Estimated by a model fitted to DFT

Compound & Symmetry & Case & Method & Remark & Result \\
\hline
MgO & Fm-3m & one Sb atom in place of a host Mg atom as a nearest neighbour of the Ba-on-Mg substitution & estimated HSE06 & shallow levels aren't counted & transition level above valence band (-1/-2) 6.54 eV \\
4H-SiC & - & nearest-neighbor pair of interstitial Na and a Cr atom at an interstitial site & estimated HSE06 & shallow levels aren't counted & transition level above valence band (+1/0) 2.5 eV \\
HfZrO4 & Pc & N at an interstitial site adjacent to the Mn_Zr substitutional defect, an ordered alloy & estimated HSE06 & shallow levels aren't counted & distance of the +1/0 level below the conduction band 3.52 eV \\
α-quartz SiO2 & - & substitutional germanium on the silicon sublattice next to interstitial lithium & estimated HSE06 & - & binding energy (positive if they attract) (Fermi level at the valence band's top) 0.02 eV \\
Y2O3 & Ia-3 & Cu_Y–V_Y complex, q = -5, bixbyite & ML-predicted r2SCAN & - & kinetic barrier to long-range diffusion 2.13 eV \\
2H-MoS2 & P63/mmc & 1NN complex of the C_i defect with Cl on the S sublattice & ML-predicted HSE06 & shallow levels aren't counted & transition level below conduction band (0/-1) 0.46 eV \\
GeO$_{2}$ (germania) & P4$_{2}$/mnm & interstitial vanadium diffusion, rutile, charge state +1 & estimated DFT (r2SCAN) & - & migration barrier 1.06 eV \\
ZrO2 & P42/nmc & interstitial Cr atom in charge state 0, tetragonal & ML-predicted r2SCAN & - & migration barrier 1.68 eV \\
Al2O3 & C2/m & vacancy-mediated Fe_Al (V_Al partner) [-1], θ-phase & estimated r2SCAN & - & hopping barrier for long-range diffusion 2.97 eV \\
tetragonal SrTiO3 & - & As on the O sublattice with one Zr atom in place of a host Sr atom as its nearest neighbour & ML-predicted HSE06 & shallow levels aren't counted & +7/+5 charge-state transition energy above the VBM 1.35 eV \\
β-Si3N4 & - & one O atom in an interstitial position in the first coordination shell of La occupying one Si site & surrogate HSE06 & shallow levels aren't counted & energy of the +1/0 transition above the valence band top 0.67 eV \\
cubic ZnSe & - & extra Cr atom between lattice sites next to the Ti_Zn substitutional defect & ML-estimated HSE06 & shallow levels aren't counted & +1/0 ionization level above the VBM 1.67 eV \\
sinoite (Si2N2O) & - & Cd on Si's site next to Sn on Si's site & ML-predicted HSE06 & shallow levels aren't counted & -2/-4 thermodynamic level (from VBM) 5.75 eV \\
rutile SnO2 & P42/mnm & one Be atom in place of a host Sn atom immediately neighbouring a single N interstitial & ML-predicted HSE06 & - & binding energy associated with Be_Sn(+1) + N_i(+2) → Be_Sn–N_i(+3) 2.5 eV \\
C & Fd-3m & diffusing Nb interstitials, q = +3, diamond-cubic & estimated HSE06 & - & migration enthalpy 2.66 eV \\
m-HfO2 & - & sulfur on the oxygen site next to an yttrium atom occupying a hafnium site & ML-HSE06 & - & binding energy (positive if they attract) (S_O(+8) + Y_Hf(-1) → S_O–Y_Hf(+7)) 1.9 eV \\
diamond cubic Si & - & first-neighbour pair formed by Fe occupying one Si site and a vacancy left by a missing Si atom & surrogate HSE06 & - & reaction energy gain for Fe_Si(0) + v_Si(-2) → Fe_Si–v_Si(-2) 1.96 eV \\
wurtzite BeO & - & nearest-neighbour configuration of P occupying one O site and the O monovacancy & surrogate HSE06 & - & neutral binding energy 2.18 eV \\
alpha-GaN & - & C at a N site next to a Mo_Ga substitution & ML-HSE06 & - & energy lowering upon pairing, C_N(-1) + Mo_Ga(+1) → C_N–Mo_Ga(0) 1.01 eV \\
zinc-blende SiGe & F-43m & Al-on-Si substitution and one Ga atom in place of a host Si atom on neighbouring sites, an ordered alloy & ML-HSE06 & - & charge-neutral pair binding energy -0.31 eV \\
NiSi2 & - & vacancy-mediated P_Ni (V_Ni partner), fluorite-type & ML-r2SCAN & - & migration barrier 2.66 eV \\
wurtzite ZnO & - & nearest-neighbor pair of substitutional La on the Zn sublattice and C substituting for O & surrogate HSE06 & - & binding energy (positive if they attract) (C_O(-1) + La_Zn(+1) → C_O–La_Zn(0)) 0.76 eV \\
bixbyite In$_2$O$_3$ & Ia$\bar{3}$ & N interstitial adjacent to a vanadium interstitial & ML-estimated HSE06 & - & binding energy (positive if they attract) (N_i(0) + vanadium_i(+2) → N_i–vanadium_i(+2)) 2.04 eV \\
h-BN & P63/mmc & Ba atom occupying a B site next to Cl replacing a N atom & estimated HSE06 & - & binding energy of the pair in charge state +2 2.09 eV \\
β-Ga2O3 & C2/m & Te occupying one O site directly beside Be occupying one Ga site & ML-predicted HSE06 & - & binding energy (positive if they attract) (Be_Ga(0) + Te_O(+3) → Be_Ga–Te_O(+3)) 3.03 eV \\
cubic GaAs & - & pair made of vanadium in an interstitial position and S replacing As & estimated HSE06 & shallow levels aren't counted & ε(+/2+) − E_v 0.72 eV \\
anatase TiO2 & - & first-neighbour pair formed by the V_Ti defect and Ge substituting for Ti & surrogate HSE06 & - & binding energy (positive if they attract) (between neutral defects) 0.33 eV \\
AlN & - & Cd(i) with charge 0, wurtzite & ML-r2SCAN & - & migration barrier 0.52 eV \\
fluorite CaF2 & - & W-on-Ca substitution immediately neighbouring a single Sn atom replacing Ca & estimated HSE06 & - & binding energy (positive if they attract) (between neutral defects) 0.91 eV \\
zinc-blende ZnS & - & Na substituting for Zn with In on the Zn sublattice as its nearest neighbour & estimated HSE06 & - & binding energy (Fermi level at the valence band's top) 0.46 eV \\
hexagonal La2O3 & P-3m1 & Fe_i interstitial beside a Co interstitial & ML-estimated HSE06 & shallow levels aren't counted & thermodynamic charge transition level (-1/-3) from the valence band 5.21 eV \\